Crystal; Symmetry; Case; Method; Remark; Result
SrCuVO₄(OH); P2₁2₁2₁; (110) face, from the bulk band edges; ML-r²SCAN+U; -; VBM depth below vacuum 6.02 eV
melt-quenched amorphous Se₀.₄₅Si₀.₄Ti₀.₁₅; -; -; ML-r²SCAN with HSE06's shift; "a learned potential made the glass; this method failed a lab check"; predicted optical band gap E_g from the Tauc plot 1.73 eV
Sn₃V₂Se₁₂·12H₂O; P1̄; -; ML-r²SCAN+U; -; hole mass 7.5 mₑ
KV(HIO₃)₂; Cmc2₁; -; ML-HSE06 hybrid DFT; -; ion-clamped dielectric constant 3.46
KLa(CO₃)₂; C2/c; -; ML-r2SCAN meta-GGA; -; hole mass 3.9 mₑ
amorphous Si0.45La0.41Ti0.14O1.795; -; -; ML-r²SCAN+rVV10; a learned potential made the glass; formation energy relative to the pure elements -3.39 eV per atom
GaAs₀.₃₁₂₅P₀.₆₈₇₅/Al₀.₁₈₇₅In₀.₈₁₂₅As interface on a (001) GaAs substrate; -; -; ML-HSE06 + spin-orbit coupling; this method failed a lab check; CBO (Al₀.₁₈₇₅In₀.₈₁₂₅As relative to GaAs₀.₃₁₂₅P₀.₆₈₇₅) -0.51 eV
K₄(S₂)(CO₃); P6̄m2; (112̄2) face, from the bulk band edges; ML-HSE06 hybrid DFT; -; VBM depth below vacuum 3.82 eV
BaSn₀.₅Ti₀.₅O₃/Ba₀.₅Pb₀.₅TiO₃ interface on a (001) KNbO₃ substrate; -; -; an ML model of a dielectric-dependent hybrid + spin-orbit coupling; this method failed a lab check; CBO (Ba₀.₅Pb₀.₅TiO₃ relative to BaSn₀.₅Ti₀.₅O₃) -1.38 eV
YScSi6PdRu2; R-3m; -; ML-r2SCAN meta-GGA; -; unscreened plasma frequency 3.29 eV
SrCoGaGe₂; I4̄m2; -; ML-r2SCAN meta-GGA; -; unscreened plasma frequency 2.41 eV
AlN(101̄0)/LaOs₂ interface; -; -; ML-r²SCAN with HSE06 band edges; this method failed a lab check; barrier height Φ_Bn 2.87 eV
CoSnNbO₆; P3̄c1; -; ML-r²SCAN+U; -; predicted E_g 2.22 eV
La₅Y₃O₁₂; C2; -; ML-r2SCAN meta-GGA; without LO-TO splitting; top zone-centre optical mode 538 cm^-1
Hf2ScSb3; P-4m2; -; ML-r2SCAN meta-GGA; -; bulk modulus K 96 GPa
ScAl₂Zn₃F₁₈; P1; -; ML-r2SCAN meta-GGA; -; heat of formation -2.93 eV per atom
hexagonal YSi₂(101̄0) deposited on cubic Ge(110); -; -; ML-r²SCAN+rVV10 with HSE06 band edges; this method failed a lab check; barrier height Φ_Bn 0.54 eV
KNiB4; Pbam; -; ML-r2SCAN meta-GGA; -; modulus of elasticity in shear 91 GPa
Zr5Nb7N10; P63/mcm; -; ML-r2SCAN meta-GGA; -; heat of formation -1.51 eV per atom
CdS/In₀.₅Al₀.₅As₀.₂₅P₀.₇₅ interface on a (001) InP substrate; -; -; ML-HSE06 + spin-orbit coupling; this method failed a lab check; VBO (CdS relative to In₀.₅Al₀.₅As₀.₂₅P₀.₇₅) -0.94 eV
orthorhombic Pd₃Te₂(110) deposited on orthorhombic Bi₂S₃(100); -; -; ML-r²SCAN+rVV10 with HSE06 band edges; this method failed a lab check; barrier height Φ_Bn 0.10 eV
barium tantalum oxynitride; P1; -; ML-r2SCAN meta-GGA; -; conduction-band effective mass 0.63 mₑ
Sr₂Ca₂Bi₂Se; I4/mmm; -; ML-r²SCAN+rVV10; -; conduction-band effective mass 0.238 mₑ
Sc₄TaC₃TeBr; P4₁; -; ML-r2SCAN meta-GGA; -; modulus of elasticity in shear 76 GPa